Estimates for ideal, clean interfaces

| Crystal | Theory | Ideal work of separation [J m-2] |
|---|---|---|
| I41md NbAs(001) on Fm-3m LaTe(100) | ML-predicted r2SCAN+rVV10 | 2.16 |